Output of a DFT surrogate for known or invented materials (not first-principles results)

Task: estimate the ML-r2SCAN result for RbAu4Zn4 (space group I4/m).
Answer: Fermi velocity vF (rms) 8 ×10⁵ m/s

Q: What does ML-r2SCAN give for VAl5 (space group P6_322)?
A: The Fermi velocity vF (rms) is 3.3 ×10⁵ m/s.

Task: estimate the ML-r2SCAN result for Ca7Sb2Ag2 (space group Imm2).
Answer: Fermi velocity vF (rms) 3.2 ×10⁵ m/s

Task: estimate the ML-r2SCAN result for V3Ni2Pt3 (space group Immm).
Answer: Fermi velocity vF (rms) 2.4 ×10⁵ m/s

Q: What does ML-r2SCAN give for DyPdGa (space group Pnma)?
A: The Fermi velocity vF (rms) is 4.5 ×10⁵ m/s.

Task: estimate the ML-r2SCAN+U result for KCoTc2O8 (space group P-3).
Answer: Fermi velocity vF (rms) 1.0 ×10⁵ m/s

Task: estimate the ML-r2SCAN result for YZrTaN3 (space group P21/m).
Answer: Fermi velocity vF (rms) 3.6 ×10⁵ m/s

Task: estimate the ML-r2SCAN result for Sr2Mn24Al4SiIr3Pd3 (space group P1).
Answer: Fermi velocity vF (rms) 1.6 ×10⁵ m/s

Q: What does ML-r2SCAN give for Y12Ga5Fe6Ni6Au3 (space group R-3m)?
A: The Fermi velocity vF (rms) is 1.9 ×10⁵ m/s.

Task: estimate the ML-r2SCAN result for Sc6Cd2Bi (space group I4/m).
Answer: Fermi velocity vF (rms) 2.2 ×10⁵ m/s

Task: estimate the ML-r2SCAN result for RhPt6In (space group C2/m).
Answer: Fermi velocity vF (rms) 2.9 ×10⁵ m/s

Q: What does ML-r2SCAN give for Y2Cu5Ga (space group Cmcm)?
A: The Fermi velocity vF (rms) is 3.9 ×10⁵ m/s.

Task: estimate the ML-r2SCAN result for Y2Ga3Sn (space group Cm).
Answer: Fermi velocity vF (rms) 5.5 ×10⁵ m/s

Task: estimate the ML-r2SCAN result for LaPd2PtAs (space group P4mm).
Answer: Fermi velocity vF (rms) 5.3 ×10⁵ m/s

Q: What does ML-r2SCAN give for NbNi3As2 (space group P4/mmm)?
A: The Fermi velocity vF (rms) is 4.0 ×10⁵ m/s.

Task: estimate the ML-r2SCAN result for La4Ir2Sb (space group Cmcm).
Answer: Fermi velocity vF (rms) 2.5 ×10⁵ m/s

Task: estimate the ML-r2SCAN result for Ba2Mn2Ge (space group C2/m).
Answer: Fermi velocity vF (rms) 2.0 ×10⁵ m/s

Task: estimate the ML-r2SCAN result for Y6V2GaCo4Te8 (space group P-6m2).
Answer: Fermi velocity vF (rms) 2.2 ×10⁵ m/s

Task: estimate the ML-r2SCAN+rVV10 result for Sn4Se3 (space group R-3m).
Answer: Fermi velocity vF (rms) 5.8 ×10⁵ m/s

Q: What does ML-r2SCAN give for Y4Mn2CrTe5S (space group R-3m)?
A: The Fermi velocity vF (rms) is 2.8 ×10⁵ m/s.

Q: What does ML-r2SCAN give for La2YMg3Zn2Pt (space group Amm2)?
A: The Fermi velocity vF (rms) is 3.1 ×10⁵ m/s.

Task: estimate the ML-r2SCAN result for NbMgZn2 (space group P4/mmm).
Answer: Fermi velocity vF (rms) 6.5 ×10⁵ m/s

Q: What does ML-r2SCAN give for Ca2NiAg3 (space group Fmmm)?
A: The Fermi velocity vF (rms) is 6.3 ×10⁵ m/s.

Task: estimate the ML-r2SCAN result for Zr2Pd2Co4B (space group I4/mmm).
Answer: Fermi velocity vF (rms) 2.8 ×10⁵ m/s